Surrogate-model predictions

We ran estimated r2SCAN+rVV10 on P-3m1 CaCd2As2(0001) on I-42m Cu2WS4(001) and found that its interfacial work of separation is 0.4 J/m².

When cubic CeO₂ (110)/tetragonal BaMoO₄ (001) is calculated with estimated r2SCAN+rVV10, the interfacial work of separation is 0.8 J/m².

When I4/mmm Pt2Si(100) on Fm-3m Ir(111) is calculated with estimated r2SCAN+rVV10, the interfacial work of separation is 4 J/m².

When cubic MgAg (110)/cubic LaSe (100) is calculated with estimated r2SCAN+rVV10, the interfacial work of separation is 1 J/m².

When cubic TaC (100)/orthorhombic BaCl₂ (100) is calculated with estimated r2SCAN+rVV10 (remark: this method failed a lab check: work of separation), the interfacial work of separation is 0.6 J/m².

When orthorhombic PtGe (101)/hexagonal MoC (112̄0) is calculated with estimated r2SCAN+rVV10, the interfacial work of separation is 3.1 J/m².

We ran estimated r2SCAN+rVV10 on cubic TaIr₃ (100)/hexagonal AuSn (0001) and found that its interfacial work of separation is 3.6 J/m².

When Fm-3m ZrB12(100) on P42/nmc ZrO2(100) is calculated with estimated r2SCAN+rVV10 (remark: this method failed a lab check: work of separation), the interfacial work of separation is 1.9 J/m².